Estimates, from a fitted model

For each compound: ML-estimated high-frequency relative permittivity; ML-estimated bulk modulus B [GPa]; ML-estimated highest phonon frequency [cm^-1]
PdS1.5O0.5: 10 41.5 690
FeAl2S4: 5.9 59 510
LaAsSeO: 9 58 520
ErCl0.82F2.18: 2.8 72 490
CrHI3O10Tl: 4.1 31.0 1300
CdSm2O4: 4.1 127 580
KS2: 3.8 16.0 520
P0.8Ta0.2Cl5: 3.3 7.5 620
InB2N3: 5.0 201 1300
FeCdLa2O6: 5.4 144 630
Mo2Al3La3S13: 6.8 54 500
Ag3SrPSe5: 7.2 43.2 390
In0.55Ga0.45Sb: 15 52 210
LaO2: 4.2 146 690
Cd3Cr6Al2S15: 7.2 97 430
Be2EuSb2: 12 51 430
SnAg2CdS4: 6.1 51 350
PtIn2S4: 7.6 47.6 360
IrSi7O16: 2.6 52 1200
In0.77Sn0.23S: 10 43.8 280
Al0.64In0.1235Sn0.0065Ga0.23N: 4.6 185 800
In3Cd2SrSb5: 17 41.5 170
RbBeCl3: 2.5 13.8 610
Cu0.23Zn0.77TeO3: 4.0 53 790